Estimates, from a fitted model

Columns: ML-estimated mean atomic volume [Å³]; ML-estimated Young's modulus E [GPa]; ML-estimated energy of formation [eV/atom]; ML-estimated thermal conductivity κ [W/(m K)]; ML-estimated bulk modulus [GPa]
Cu$_{5}$EuSi$_{3}$Sb$_{2}$As$_{6}$: 20.2 88 -0.27 2.1 75
ScZr: 23.9 85 -0.12 19 70
sodium gold oxide Na$_{3}$AuO (Pm-3m): 19.40 51 -0.93 1.9 35.2
FeKH$_{3}$SiAs$_{2}$S$_{10}$: 21.1 27.5 -0.49 1.2 20.7
Ti$_{2}$La$_{2}$GeO$_{9}$ (C2/m): 12.58 165 -3.27 1.7 140
Ce$_{5}$Te$_{4}$Tl$_{3}$Se$_{6}$: 31.5 48.0 -1.55 0.9 37.3
tantalum arsenide Ta$_{5}$As$_{3}$: 17.12 225 -0.50 5.0 190
Zn3LaFe4O12: 10.44 214 -1.95 4.7 190
rubidium dysprosium thallium arsenide Rb$_{2}$Dy$_{4}$Tl$_{4}$As$_{9}$ (C2/m): 27.4 61 -0.74 1.6 43.2
Ag3SH: 16.09 37.1 0.00 0.62 53
LaRbP$_{4}$O$_{12}$ (P2$_{1}$/c): 14.11 68 -2.79 2.1 54
VBeBaO$_{4}$F: 13.37 98 -3.11 2.7 69
vanadium sodium niobium oxide V$_{5}$Na$_{6}$Nb$_{8}$O$_{35}$ (R32): 13.00 99 -2.63 1.8 74
Ag$_{2}$SbI$_{5}$O$_{15}$: 15.45 42.6 -0.43 0.8 32.4
AgH$_{3}$PtCOF$_{9}$: 11.95 17.9 -1.56 0.69 20.0
CaMo$_{2}$H$_{4}$C$_{2}$N$_{2}$O$_{2}$: 11.69 60 -0.82 3.0 44.4